# Surrogate-model predictions for real and hypothetical materials (not first-principles results)

Crystal	Space group	Method	Result
NaTa3Ag2O9	R-3, #148	ML-HSE	ε∞ 4.83
SrV2PtAu2F18	P-1, #2	ML-r²SCAN+rVV10 and HSE06	ε∞ 2.87
CsCa3As2P7	Pnma	ML-HSE	ε∞ 7.03
P2O3	P21	ML-r²SCAN and r²SCAN+rVV10	ε∞ 3.37
AlBN2	P2_1/c, #14	ML-r²SCAN	ε∞ (r2SCAN) 3.99
Ba2Ta2O7	C2/m, #12	ML-HSE	ε∞ 2.88
BaCuSi2O6	I4/mmm	ML-HSE	ε∞ 2.84
Cs3Mg3CuF12	P4_2/mnm, #136	ML-HSE	ε∞ 2.36